Learned estimates of DFT results:

Na10Cd3Hg2Te10 (space group Pbcm), Te on Cd's site
functional: ML-DFT-HSE06
remark: further charges may be stable
transition level ε(+/0) measured from the VBM: 0.36 eV

orthorhombic Ba4AgAuO6 (space group Cmcm, no. 63), point defect N_O
functional: ML-DFT-HSE06
remark: further charges may be stable
transition level ε(+/0) measured from the VBM: 0.71 eV

monoclinic LuYO2(O2) (space group Cm, no. 8), point defect Cl_O
functional: ML-DFT-HSE06
remark: further charges may be stable
transition level ε(+/0) measured from the VBM: 2.34 eV

Ca3Lu2O6 (space group C2/m), O vacancy
functional: ML-DD-RSH-CAM
remark: further charges may be stable
transition level ε(+/0) measured from the VBM: 5.10 eV

monoclinic AgCrHfS4 (space group Cm, no. 8), point defect Ni_Ag
functional: ML-r²SCAN with HSE06 band edges
remark: further charges may be stable
transition level ε(+/0) measured from the VBM: 0.70 eV

monoclinic Sr2AlSiP (space group P21/m, no. 11), point defect P_Si
functional: ML-r²SCAN+rVV10 with HSE06 band edges
remark: further charges may be stable
transition level ε(+/0) measured from the VBM: 0.59 eV

monoclinic Rb6Li3GaSb4 (space group Cc, no. 9), point defect Dy_Li
functional: ML-r²SCAN+rVV10 with HSE06 band edges
remark: further charges may be stable; 4f levels left out
transition level ε(+/0) measured from the VBM: 1.16 eV

orthorhombic CsGeBi (space group C2221, no. 20), point defect V_Cs
functional: ML-r²SCAN with HSE06 band edges
remark: further charges may be stable
transition level ε(+/0) measured from the VBM: 0.14 eV

zircon-type HfSiO4, point defect C_O
functional: ML-DFT-HSE06
remark: further charges may be stable
transition level ε(+/0) measured from the VBM: 2.45 eV

rhombohedral Zn3Tl2Te6 (space group R3, no. 146), point defect Sn_Tl
functional: ML-DD-RSH-CAM
remark: further charges may be stable
transition level ε(+/0) measured from the VBM: 1.02 eV

Mg2TaN3 (space group Cmc21), Bi on N's site
functional: ML-DFT-HSE06
remark: further charges may be stable
transition level ε(+/0) measured from the VBM: 1.73 eV

trigonal YInN2 (space group P3m1, no. 156), point defect Mo_In
functional: ML-DD-RSH-CAM
remark: further charges may be stable
transition level ε(+/0) measured from the VBM: 1.92 eV

monoclinic CsCaAsS4 (space group P21/m, no. 11), point defect Cs_S
functional: ML-r²SCAN+rVV10 with HSE06 band edges
remark: further charges may be stable
transition level ε(+/0) measured from the VBM: 1.76 eV

monoclinic Rb2CePuS4 (space group P2/m, no. 10), point defect As_S
functional: ML-r²SCAN+rVV10 with HSE06 band edges
remark: further charges may be stable
transition level ε(+/0) measured from the VBM: 0.40 eV

AgCuCdSiTe4 (space group I-4), Mg on Cu's site
functional: ML-DFT-HSE06
remark: further charges may be stable
transition level ε(+/0) measured from the VBM: 1.13 eV

tetragonal MgF2 (space group P42/mnm, no. 136), point defect Br_F
functional: ML-DFT-HSE06
remark: further charges may be stable
transition level ε(+/0) measured from the VBM: 1.87 eV